# Estimates from a network trained on simulations (not calculations)

YPdSb in F-43m, Sn on Sb's site by ML-HSE06 (remark: further charges may be stable) → (0/-) CTL above the VBM 0.02 eV
CaSnGe(111) slab in Cmcm by ML-r2SCAN → vacuum work function 3.69 eV
Au1 Cr1 S3 in C2/m, no. 12 by ML-r2SCAN → modulus of rigidity 22.1 GPa
HgZnTeO in R3m by ML-HSE06 → predicted VBM–CBM gap 0.00 eV
cadmium metatantalate in I4/mmm, calculated at 300 K by ML-r2SCAN+U → k$_L$ (no isotope scattering) 5.4 W/m-K
glassy Ge$_{0.12}$As$_{0.44}$Se$_{0.26}$S$_{0.18}$ by ML-HSE06 (remark: a learned potential made the glass) → predicted electronic band gap ignoring tail states 2.12 eV
CaPdAl in P$\bar{6}$2m by ML-r2SCAN → ω$_p$ 4.39 eV
CrAgO$_2$(10$\bar{1}$0) slab in P6$_3$/mmc by ML-r2SCAN → surface energy 1.15 J/m^2
Pr$_3$ZnCoWO$_{10}$ in Cm by ML-r2SCAN → m$_e$* 4.5 m_e
magnesium scandium selenide in Fd$\bar{3}$m, substitutional aluminum impurity at the magnesium site (Al$_{Mg}$) by ML-HSE06 (remark: further charges may be stable) → (+/0) CTL above the VBM 2.04 eV
amorphous As7Se93 by ML-HSE06 (remark: a learned potential made the glass) → predicted electronic band gap ignoring tail states 2.20 eV
film of cubic PtAl(100) on cubic TiPtGe(110) by ML-r2SCAN+rVV10 with HSE06 band edges (remark: this method failed a lab check) → φ$_{Bn}$ 1.02 eV
La$_2$YAlO$_6$ in Cc by ML-HSE06 → high-frequency dielectric constant 4.02
Mg$_4$Zn$_2$GeMo$_4$O$_{20}$ in P2$_1$/c by ML-r2SCAN → m$_e$* 7.5 m_e
ZrSn$_7$O$_{16}$ in Immm by ML-r2SCAN → high-frequency dielectric constant ε$_∞$ (r2SCAN) 4.16
glassy Si$_{0.76}$Al$_{0.24}$O$_{1.88}$ by ML-r2SCAN (remark: a learned potential made the glass) → formation energy per atom -2.94 eV/atom
RhBi2 on AlP(110) by ML-r2SCAN with HSE06 band edges (remark: this method failed a lab check) → φ$_{Bn}$ 0.84 eV
As1 Ga1 S4 in C2/c, no. 15 by ML-r2SCAN+rVV10 → bulk modulus K 15.8 GPa
P in the Al matrix (T = 550 K) by ML-r2SCAN → Gibbs energy of GB segregation -0.59 eV
Sr$_3$Mo$_2$N$_6$ in Imm2, calculated at 300 K by ML-r2SCAN → k$_L$ (no isotope scattering) 6.3 W/m-K
Mg$_{26}$SnTe$_{27}$(010) slab in Cm by ML-r2SCAN+rVV10 → surface energy 0.41 J/m^2
CaFe$_2$AsS$_4$ in C2/c by ML-HSE06 → predicted VBM–CBM gap 0.33 eV
ruthenium in Fm$\bar{3}$m, dilute-limit Sn incorporation by ML-r2SCAN → dissolution energy from the elemental solute 0.51 eV
SrBr$_2$F$_4$(110) slab in Fddd by ML-r2SCAN → IP 7.16 eV